Output of a DFT surrogate for materials that may not exist (not first-principles results).

We ran ML-DFT (r2SCAN) on TbCo2Ni2B [Cmm2] and found that its plasma frequency is 2.4 eV.

We ran ML-DFT (r2SCAN) on TiRu2Te [Fm-3m] and found that its plasma frequency is 2.5 eV.

When Ni3Be2 [P4/nmm] is calculated with ML-DFT (r2SCAN), the plasma frequency is 5.1 eV.

When EuPdScS3 [Cmcm] is calculated with ML-DFT (r2SCAN), the plasma frequency is 1.2 eV.

When Ti5Ta5P6 [Amm2] is calculated with ML-DFT (r2SCAN), the plasma frequency is 2.4 eV.

We ran ML-DFT (r2SCAN) on La4In14Cu5Ni2Rh [I41md] and found that its plasma frequency is 3.4 eV.

When Sc2HfPt9 [Pmmm] is calculated with ML-DFT (r2SCAN), the plasma frequency is 4.0 eV.

When V6PdAl [Pm-3] is calculated with ML-DFT (r2SCAN), the plasma frequency is 2.3 eV.

We ran ML-DFT (r2SCAN) on Ca5Ga2P [I4/mcm] and found that its plasma frequency is 2.0 eV.

When Sc3Ir2CuLi3 [P-62m] is calculated with ML-DFT (r2SCAN), the plasma frequency is 3.6 eV.

We ran ML-r2SCAN+rVV10 on Ba2Zn2Bi3 [C2/m] and found that its plasma frequency is 1.0 eV.

We ran ML-DFT (r2SCAN) on Cu4S3 [R-3] and found that its plasma frequency is 2.9 eV.

When Y4In3CuB16 [P6/mmm] is calculated with ML-DFT (r2SCAN), the plasma frequency is 3.9 eV.

When Zn3GaSn2BPt3 [R-3m] is calculated with ML-DFT (r2SCAN), the plasma frequency is 5.4 eV.

When Ti5Si2N8 [P-3m1] is calculated with ML-DFT (r2SCAN), the plasma frequency is 3.6 eV.

When Zr4BN3 [Cmcm] is calculated with ML-DFT (r2SCAN), the plasma frequency is 4.5 eV.

When Fe2Ni6MoRu2 [C2/c] is calculated with ML-DFT (r2SCAN), the plasma frequency is 2.9 eV.

When Hf4CBi2 [I4/mmm] is calculated with ML-r2SCAN+rVV10, the plasma frequency is 3.2 eV.

We ran ML-DFT (r2SCAN) on ZnRh2ScS8 [P2/m] and found that its plasma frequency is 2.1 eV.

We ran ML-DFT (r2SCAN) on ScZr4Au [P4/mmm] and found that its plasma frequency is 3.4 eV.

When Nb2TaRu5B2 [P4/mbm] is calculated with ML-DFT (r2SCAN), the plasma frequency is 3.0 eV.

We ran ML-DFT (r2SCAN) on Ba2Ni2Cu [R-3m] and found that its plasma frequency is 3.1 eV.

We ran ML-DFT (r2SCAN) on CuAgAu3 [C2/m] and found that its plasma frequency is 7.5 eV.

When SmTi3Zn13Ga [Pmn2_1] is calculated with ML-DFT (r2SCAN), the plasma frequency is 2.7 eV.

We ran ML-r2SCAN, from the Fermi surface on CuAs3 [R-3m] and found that its mean plasma frequency is 6.7 eV.

We ran ML-DFT (r2SCAN) on RhPt2B [Cm] and found that its plasma frequency is 5.4 eV.

We ran ML-DFT (r2SCAN) on MnW5 [Amm2] and found that its plasma frequency is 5.0 eV.

When Ba2Cd6P3 [P-62m] is calculated with ML-DFT (r2SCAN), the plasma frequency is 2.1 eV.

We ran ML-DFT (r2SCAN) on Sr6Nb3Ga7Ru3Rh [R-3m] and found that its plasma frequency is 2.2 eV.

We ran ML-r2SCAN+rVV10 on Ni2SnTe3 [Pc] and found that its plasma frequency is 3.3 eV.

When CaCu2Zn3 [Cmcm] is calculated with ML-DFT (r2SCAN), the plasma frequency is 5.0 eV.

We ran ML-DFT (r2SCAN) on Y6Mg6AgIr4Rh [Cm] and found that its plasma frequency is 2.9 eV.